Compound  Symmetry  Theory  Remark  Amorphous limit of the lattice thermal conductivity [W/m-K]
Ag2MgCl5  Pbam  ML-r2SCAN+U  probably metallic, and in good metals electrons carry most of the heat  0.48
triclinic Ti$_{7}$Al$_{2}$O$_{15}$  P$\bar{1}$  ML-r2SCAN+U  -  2.2
YTiNbO6  P21/c  ML-r²SCAN  -  1.6
monoclinic Sn$_{2}$Ti$_{6}$ON  C2/m  ML-r²SCAN  probably metallic, and in good metals electrons carry most of the heat  1.1